1. Ra2Nb2O7 (Cmc2_1): ML-DFT-HSE06 static dielectric constant 54
2. a-Ta2O5–Bi2O3 (91 mol% Ta2O5, 9 mol% Bi2O3): ML-r2SCAN+rVV10 (remark: a learned potential made the glass) density 7.7 g/cm³
3. NaMgIrH6 (F-43m): ML-DFT-r2SCAN shear modulus 37 GPa
4. a-Si0.73Al0.27O1.73N0.09: ML-DFT-r2SCAN (remark: a learned potential made the glass) static dielectric constant 4.8
5. AgGaMo2O8 (201) (C2/c): ML-DFT-r2SCAN surface energy 0.4 J/m2
6. Rb2SiO3 (Cmc2_1): ML-DFT-r2SCAN (remark: without LO-TO splitting) highest zone-center phonon frequency 1022 cm-1
7. TlBiC2S7 (110) (P2_1/c), from the bulk band edges: ML-r2SCAN+rVV10 ionization energy 6.0 eV
8. Rb2KCoO2 (P4_2/mnm): ML-DFT-HSE06 predicted band gap 2.6 eV
9. CaCr2Se4 (001) (P2/m): ML-r2SCAN+rVV10 ionization energy 2.4 eV
10. single-layer GaTe in contact with Ag (111): ML-r2SCAN+rVV10 unrelaxed work of separation 0.6 J/m²
11. a-As25Sb11Se31S33 (at.%): an ML model of a learned potential density 3.9 g/cm³
12. amorphous SiO2/HfO2 with an oxide layer of 75% Ba and 25% Ca: ML-DFT-r2SCAN (remark: a learned potential made the glass; this method failed a lab check; the HfO2 is largely crystalline) threshold shift -1.28 V